Estimated by a model fitted to DFT

Substitutional lithium on the hafnium sublattice paired with an extra, interstitial sodium atom in polar orthorhombic HfO2 was studied in estimated HSE06, where its binding energy (positive if they attract) (Li_Hf(-3) + Na_i(+1) → Li_Hf–Na_i(-2)) equals 1.66 eV.